Approximate values from a learned model for real and hypothetical materials (not calculations):

* NiP₄O₁₁ (nickel ultraphosphate) (P2₁/c, no. 14), (101̄) surface plane: ML-r2SCAN+U average surface stress (fxx + fyy)/2 (positive in tension) 0.26 N/m
* L12 Fe₃Ge, (210) surface plane: ML-DFT-r2SCAN average surface stress (fxx + fyy)/2 (positive in tension) 2.51 N/m